{"formula": "Fm-3m aluminum (111)/Pn-3m SiC2N4 (111)", "xc": "ML-r²SCAN+rVV10 with HSE06 band edges", "remark": "this method failed a lab check", "Φ_Bn [eV]": 2.37}
{"formula": "TiSc7O4N4", "sg": "P4/mmm, #123", "xc": "ML-r²SCAN, quasi-harmonic to first order", "mean linear thermal expansion coefficient at 300 K from r2SCAN [10⁻⁶/K]": 8.0}
{"formula": "Ga5PdCa2", "sg": "Cmcm, #63", "xc": "ML-DFT (r2SCAN)", "enthalpy of formation [eV per atom]": -0.57}
{"formula": "Hf4Ni2Sb3", "sg": "Amm2", "xc": "ML-DFT (r2SCAN)", "shear modulus G [GPa]": 59}
{"formula": "Ga3Mg2La4Sb3P8N4", "sg": "P1, #1", "xc": "ML-hybrid DFT (HSE06)", "predicted E_gap [eV]": 0.81}
{"formula": "Mg2NbN3", "sg": "C2/c", "case": "S on N's site, in the growth that favours it most", "xc": "ML-r²SCAN with HSE06 band edges", "remark": "further charges may be stable", "E_form (E_F at midgap) [eV]": 1.88}
{"formula": "I4/mcm pentatantalum trisilicide (110)/Fm-3m rubidium bromide (100)", "xc": "ML-r²SCAN+rVV10 with HSE06 band edges", "remark": "this method failed a lab check", "Φ_Bn [eV]": 0.81}
{"formula": "PdSi2", "sg": "Fm-3m, #225", "xc": "ML-DFT (r2SCAN)", "shear modulus G [GPa]": 17.8}
{"formula": "Ga0.9375In0.0625As/In0.1875Al0.0625Ga0.75As0.625P0.375 heterojunction (substrate: GaAs(001))", "xc": "ML-HSE06 + SOC", "remark": "this method failed a lab check", "conduction band offset ΔE_c (positive if lower in In0.0625Ga0.9375As) [eV]": 0.16}
{"formula": "barium in iridium at 900 K", "xc": "ML-DFT (r2SCAN)", "intergranular segregation free energy [eV]": -2.64}
{"formula": "Mg2Cu on top of InGaP2 (110)", "xc": "ML-DFT (r2SCAN)", "specific interface energy γ_i [J m⁻²]": 0.09}
{"formula": "In0.4375Al0.5625As0.25P0.75/In0.125Ga0.875As0.875P0.125 heterojunction (substrate: In0.81Al0.19As(001))", "xc": "ML-HSE06 + SOC", "remark": "this method failed a lab check", "valence band offset ΔE_v (positive if lower in In0.125Ga0.875As0.875P0.125) [eV]": -0.55}
{"formula": "K3Nd(C2O4)3·3H2O", "sg": "P-1, #2", "xc": "ML-r²SCAN+rVV10", "effective mass of a hole (m*_h) [m₀]": 18.4}
{"formula": "Sn2SeS", "sg": "Cm, #8", "xc": "ML-hybrid DFT (HSE06)", "predicted E_gap [eV]": 0.72}
{"formula": "Ni4Zn", "sg": "R-3m, #166", "xc": "ML-r²SCAN+rVV10", "bulk elastic modulus [GPa]": 201}
{"formula": "OsCa2H6", "sg": "Fm-3m, #225", "xc": "ML-hybrid DFT (HSE06)", "predicted E_gap [eV]": 4.01}
{"formula": "GaLaBaO4", "sg": "C2/c, #15", "case": "300 K", "xc": "ML-DFT (r2SCAN)", "k_L (no isotope scattering) [W/mK]": 1.81}
{"formula": "HfTiO4", "sg": "Cmcm, #63", "xc": "ML-hybrid DFT (HSE06)", "electronic contribution to the dielectric constant": 4.15}
{"formula": "Ga3GeSbP2", "sg": "Imm2", "xc": "ML-r²SCAN+rVV10", "bulk elastic modulus [GPa]": 73}
{"formula": "NbRh3 on top of 4H-SiC (000-1)", "xc": "ML-r²SCAN with HSE06 band edges", "remark": "this method failed a lab check", "Φ_Bn [eV]": 1.18}
{"formula": "zinc lanthanum tantalum oxide glass (Zn0.67La0.28Ta0.05O1.215)", "xc": "ML-r²SCAN+rVV10", "remark": "a learned potential made the glass", "E_form [eV per atom]": -2.34}
{"formula": "Sc4Ge8P21S3", "sg": "P-1, #2", "xc": "ML-DFT (r2SCAN)", "predicted E_gap [eV]": 0.00}
{"formula": "tin aluminum zinc oxide glass (Sn0.82Al0.1Zn0.08O1.87)", "xc": "ML-r²SCAN+rVV10", "remark": "a learned potential made the glass", "E_form [eV per atom]": -1.85}
{"formula": "BaRbP", "sg": "P-421m, #113", "xc": "ML-hybrid DFT (HSE06)", "predicted E_gap [eV]": 1.41}
{"formula": "carborundum (SiC)", "sg": "R3m, #160", "case": "Al_Si", "xc": "an ML model of the study of a defect (r²SCAN, against HSE06's band edges, with one trapped carrier's self-interaction removed)", "remark": "further charges may be stable", "defect formation energy at mid-gap under the most favorable growth conditions [eV]": 0.77}
{"formula": "SnFeK2", "sg": "R-3c, #167", "xc": "ML-DFT (r2SCAN)", "bulk elastic modulus [GPa]": 15.4}
{"formula": "barium zinc tantalum oxide (Ba3ZnTa2O9)", "sg": "P-3m1, #164", "xc": "ML-DFT (r2SCAN)", "r2SCAN-BTE orientationally averaged lattice thermal conductivity at 300 K in the isotopically pure limit [W/mK]": 4.6}
{"formula": "SrY2F8", "sg": "Cm", "xc": "ML-DFT (r2SCAN)", "enthalpy of formation [eV per atom]": -3.92}
{"formula": "Fm-3m titanium nitride (100)/Fm-3m magnesium stannide (111)", "xc": "ML-r²SCAN+rVV10 with HSE06 band edges", "remark": "this method failed a lab check", "Φ_Bn [eV]": 0.02}
{"formula": "S-Te-La glass (26 at.% Te and 11 at.% La, balance S)", "xc": "ML-DFT (r2SCAN)", "remark": "a learned potential made the glass", "zero-frequency dielectric constant": 17.1}
{"formula": "C2H8CaF8O6", "sg": "C2/c, #15", "xc": "ML-r²SCAN+rVV10", "effective mass of electrons [m₀]": 1.07}
{"formula": "sodium germanium oxide glass (Na0.88Ge0.12O0.68)", "xc": "ML-r²SCAN+rVV10", "remark": "a learned potential made the glass", "E [GPa]": 40.9}